MgSiAs2 (space group No. 122), (110) face | ML-r2SCAN meta-GGA | ionization energy: 5.51 eV
Ba5Hf2S11 (space group No. 1), (111) face | ML-r2SCAN meta-GGA | ionization energy: 4.11 eV
CdAl4Sb4S (space group No. 160), (01-15) face | ML-r2SCAN+rVV10 | ionization energy: 5.15 eV
Mg3Tl4Ga2Se9 (space group P2/c), (101) surface | ML-r2SCAN meta-GGA | ionization energy: 5.13 eV
Ba12Li2CaScSe8S12 (space group No. 2), (010) face | ML-r2SCAN+rVV10 | ionization energy: 3.91 eV
Cu2FeGeSe4 (space group Pmm2), (103) surface | ML-r2SCAN meta-GGA | ionization energy: 5.21 eV
SbTeF2 (space group Cm), (010) surface | ML-r2SCAN+rVV10 | ionization energy: 5.69 eV
Rb6Li3Sn2P3S14 (space group No. 6), (100) face | ML-r2SCAN+rVV10 | ionization energy: 4.74 eV